Estimated by a model fitted to DFT

## cubic SmRh (111) on an orthorhombic Ca3SiO (110) substrate
ML-estimated r2SCAN+rVV10 results
remark: this method failed a lab check: work of separation
work of separation: 1.92 J/m²